Machine-learning estimates, not calculations

ordered Hf0.5Zr0.5O2 in Pc, No. 7, Li on the Hf site adjacent to a N interstitial defect (Li(Hf)–N(i)), alloy with ordered site occupancy by ML-estimated hybrid DFT (HSE06) (remark: shallow levels aren't counted) -> transition level ε(+/0) measured from the VBM 1.62 eV
3C-SiC in F-43m, Be on Si's site next to interstitial Fe by ML-estimated hybrid DFT (HSE06) (remark: shallow levels aren't counted) -> transition level ε(+/0) measured from the VBM 0.75 eV